Surrogate-model predictions

We ran ML-estimated HSE06 on P on Hf's site next to interstitial H in monoclinic HfO2 (P21/c) (remark: shallow levels aren't counted) and found that its E(0/2+) - E_VBM is 3.35 eV.